Estimates, from a fitted model

Table. ML-estimated elastic constant C11 [GPa].
Ti$_{0.17}$Ta$_{0.83}$ 242
CsYbF4 84
Tm$_6$V$_{23}$ [Fm$\bar{3}$m] 140
HoNi2Ge2C 230
LiRbTe$_3$Br$_2$Cl$_{12}$ 20.6
Al$_{0.768}$Ga$_{0.032}$Co$_{6.32}$W$_{0.88}$ 279
RhBa$_3$YO$_6$ 169
Fe0.9212In0.0188O 238
Ru$_2$TbB$_2$ 255
CdLuO$_3$ 232
Sr$_2$Cu$_2$Y 45.8
Ag$_{0.84}$Ge$_{0.16}$ 125
SrEu2In16 64
Ag$_{0.04}$Cu$_{1.92}$S 120
Mn$_2$K$_{14}$O$_9$ 63
Pt$_2$Co$_2$MnBa$_2$O$_7$ 168
Ta$_4$Mg$_5$O$_{15}$ 267
Si0.9956Se0.05S0.95 89
Mo$_3$As$_7$ 259
W$_7$Zr [P4/mmm] 432
Ti0.61Ni1.39 254
Cu$_{0.7}$Ni$_{0.3}$ 223
Fe$_{0.72}$Ni$_{0.28}$ 156
aluminum monotelluride 47.8
Ga$_3$Yb 123
La3AlCu6 100
Tc$_3$As$_7$ 273
Hg$_2$AlK$_8$As$_5$ 37.0
GaAsS4 42.1
CaRu$_4$Sb$_{8.04}$Al$_{3.96}$ 171
Ru$_{0.38}$Sr$_{0.62}$ 62
Yb$_2$Ca$_3$Si$_3$O$_{12}$ 242